Surrogate-model predictions

* cubic NdB6(111) on fcc Al(111): surrogate r2SCAN+rVV10 work of separation W_sep 1.63 J/m²
* orthorhombic YFeO3(110) on perovskite YScO3(110): surrogate r2SCAN+rVV10 work of separation W_sep 4.08 J/m²
* cubic HfRu(100) on marcasite-type CuSe2(001): surrogate r2SCAN+rVV10 work of separation W_sep 3.8 J/m²
* cubic PtSn2(110) on tetragonal MoO2(100): surrogate r2SCAN+rVV10 work of separation W_sep 0.62 J/m²
* cubic V3Ge(100) on trigonal GeO2(10-11): surrogate r2SCAN+rVV10 (remark: this method failed a lab check: work of separation) work of separation W_sep 2.87 J/m²
* Au(001) bonded to cubic perovskite-type KMgF3(110): surrogate r2SCAN+rVV10 (remark: this method failed a lab check: a work of adhesion's change between two substrates) work of separation W_sep 0.45 J/m²
* trigonal Ti3O(10-10) on tetragonal Ta2Ni(101): surrogate r2SCAN+rVV10 work of separation W_sep 4.14 J/m²
* tetragonal CoGa3(111) on orthorhombic YSi(010): surrogate r2SCAN+rVV10 work of separation W_sep 2.23 J/m²
* hexagonal NbB2(0001) on tetragonal HfH2(112): surrogate r2SCAN+rVV10 work of separation W_sep 3.41 J/m²
* antifluorite Ir2P(100) on cubic InP(100): surrogate r2SCAN+rVV10 (remark: this method failed a lab check: work of separation) work of separation W_sep 3.98 J/m²
* monoclinic Co2Al9(001) on rhombohedral LiRhO2(10-14): surrogate r2SCAN+rVV10 (remark: this method failed a lab check: work of separation) work of separation W_sep 3.81 J/m²
* matlockite-type PbBrF(001) on TiO2(101) (P42/mnm): surrogate r2SCAN+rVV10 work of separation W_sep 0.27 J/m²